Rough figures, taken from calculations and perturbed at random

| Formula | Symmetry | Case | Method | Result |
|---|---|---|---|---|
| ordered ferroelectric ZrHfO₄ | - | As hopping between interstitial positions, q = -1 | approximate r2SCAN meta-GGA | migration energy along [0 0 1] 0.37 eV |
| CaF2 | Fm-3m | O on F's site next to a vacancy of F | approximate HSE06 hybrid DFT | pair binding energy (O_F× + V_F• → (O_F–V_F)•, positive means attraction) 0.3 eV |